Estimated by a model fitted to DFT

| crystal | symmetry | case | method | remark | result |
|---|---|---|---|---|---|
| zinc blende CdTe | F-43m | beryllium in an interstitial position paired with arsenic incorporated on the tellurium sublattice | ML-estimated HSE06 | - | association energy (positive = bound) for neutral defects 2.42 eV |
| monoclinic ZrO$_2$ | - | phosphorus incorporated on the oxygen sublattice paired with lanthanum incorporated on the zirconium sublattice | estimated HSE06 | - | association energy (positive = bound) for La$_{\mathrm{Zr}}$ (q = -1) + P$_{\mathrm{O}}$ (q = -1) ⇌ (La$_{\mathrm{Zr}}$-P$_{\mathrm{O}}$) (q = -2) -0.1 eV |
| 4H-SiC | P63mc | F on Si's site next to S on C's site | estimated HSE06 | shallow levels aren't counted | transition level ε(+/-) measured from the VBM 1.99 eV |
| h-BN | - | fluorine in an interstitial position paired with lutetium incorporated on the boron sublattice | ML-HSE06 | - | association energy (positive = bound) for Lu$_{\mathrm{B}}$ (q = 0) + F$_{\mathrm{i}}$ (q = +1) ⇌ (Lu$_{\mathrm{B}}$-F$_{\mathrm{i}}$) (q = +1) 2.53 eV |
| wurtzite ZnO | P6$_3$mc | zirconium incorporated on the zinc sublattice paired with chlorine incorporated on the oxygen sublattice | surrogate HSE06 | - | association energy (positive = bound) for Fermi energy at the conduction band edge -1.27 eV |
| fluorite-type CaF$_2$ | - | boron interstitial migration, singly positive | estimated HSE06 | - | migration barrier 0.94 eV |
| alpha-GaN | - | gallium self-interstitial paired with carbon incorporated on the gallium sublattice | ML-HSE06 | shallow levels aren't counted | transition level ε(4+/2+) measured from the VBM 0.95 eV |
| InGaZnO4 | P2/m | Al on Zn's site next to Ge on Ga's site, an ordered alloy | surrogate HSE06 | - | association energy (positive = bound) for Fermi energy at the conduction band edge -0.36 eV |